ML-r2SCAN with hybrid band edges gives Be₀.₉Hf₀.₁O₁.₁ on a GaN substrate (remark: a learned potential made the glass; this method failed a lab check) a CBO (Be₀.₉Hf₀.₁O₁.₁ − GaN) of 2.8 eV.

ML-r²SCAN predicts that KNpP₂O₈ [C2/m] has an effective mass of electrons of 7 mₑ.

ML-r2SCAN with HSE06 band edges gives Nb2AlC on InGaP2(001) (remark: this method failed a lab check) an electron injection barrier of 0.6 eV.

ML-r2SCAN+rVV10 with HSE06 band edges gives fluorine at the sulfur position in WMo₃Se₄S₄ [P6̄m2] (at the allowed chemical potentials that minimize its formation energy) (remark: further charges may be stable) a defect formation enthalpy with the Fermi energy at midgap of 1.6 eV.

ML-r2SCAN+rVV10 predicts that Ga(010) deposited on Sr₂TiO₄(001) (remark: this method failed a lab check) has a work of interfacial separation per unit area of 1.0 J m-2.

ML-HSE06 with spin–orbit coupling gives In0.4375Al0.5625As/In0.375Al0.625As on InP(110) (remark: this method failed a lab check) a VBO (In₀.₄₃₇₅Al₀.₅₆₂₅As − In₀.₃₇₅Al₀.₆₂₅As) of 0.0 eV.

ML-r2SCAN+rVV10 predicts that a-Si₀.₈Zn₀.₁₁B₀.₀₉O₁.₈₄₅ (remark: a learned potential made the glass) has an E_form of -2.8 eV atom⁻¹.

ML-r²SCAN gives HfZn₂In₂Ga₃N₈ [Cc] a predicted bandgap energy of 0.0 eV.

ML-r2SCAN with HSE06 band edges predicts that aluminum at the germanium position in Ac₄V₆Zn₃Ge₃Se₆S₁₂ [P1̄] (remark: further charges may be stable) has a (0/−) level relative to the valence band maximum of 0.8 eV.

ML-r²SCAN gives LaY₃Si₈ [P4₃32] a bulk modulus of 86 GPa.

ML-LDA predicts that ZrB₃Pt₄ [Pm3̄m] has a rigidity modulus of 56 GPa.

ML-r2SCAN+rVV10 predicts that the (011) surface of La7Cd3 [Pnma] has a vacuum work function of 3.0 eV.

ML-r2SCAN on a learned potential's paths gives N migration by the vacancy mechanism in Zr7TaN8 [Fm-3m] (path: the easiest) a barrier height for migration of 2.9 eV.

ML-HSE06 gives magnesium at the arsenic position in BaAs₂O₆ [C2/c] (remark: further charges may be stable) a (+/0) level relative to the valence band maximum of 1.0 eV.

ML-r2SCAN+rVV10 predicts that the 1T-TaS₂–ML Bi₂Te₃ interface has an unrelaxed interfacial cleavage energy of 0.3 J m-2.

ML-r2SCAN+rVV10 gives LaYbSe₃ [Cmcm] a predicted bandgap energy of 0.0 eV.

ML-r²SCAN gives Ba₃Ca₄La₄Ni₄Pd [P1] a bulk modulus of 23 GPa.

ML-r2SCAN with HSE06's shift gives a-HfZrOxNy (Hf:Zr = 59:41, O:N = 74:26) (remark: a learned potential made the glass; this method failed a lab check) a predicted Tauc band gap of 3.6 eV.

ML-r2SCAN+rVV10 predicts that Sb(0001) deposited on IrSi(011) (remark: this method failed a lab check) has a work of interfacial separation per unit area of 1.1 J m-2.

ML-r2SCAN+rVV10 gives PdV₅(001) [P2/m] a vacuum work function of 4.4 eV.

ML-HSE06 predicts that Ba₃Y₃MgF₁₇ [I4mm] has a predicted bandgap energy of 8.7 eV.

ML-r²SCAN gives OsPtGa₂(100) [P4/mmm] a vacuum work function of 4.6 eV.

ML-PBEsol predicts that Sc₃HfP₄(010) [Cmmm] has a vacuum work function of 3.9 eV.

ML-r²SCAN predicts that Ti₃Pt in contact with ZrO₂, with 4.5 O/nm² at the interface (remark: a learned potential made the glass; this method failed a lab check) has an effective workfunction Φ_eff of 3.7 eV.